formula	symmetry	system	functional	result
Ca3AlZnFe15Au3	C2	-	ML-r²SCAN	θD 323 K
Ac4N2Se2Te	#12	at a temperature of 300 K	ML-r²SCAN	κL at 100 nm grain size 2.1 W m⁻¹ K⁻¹
LiSmO2	P21/c	-	ML-r²SCAN	Froehlich coupling parameter of the electron polaron 3.6
HfRh2Au	P4/mmm	-	ML-r²SCAN	reflectivity (633 nm) 52 %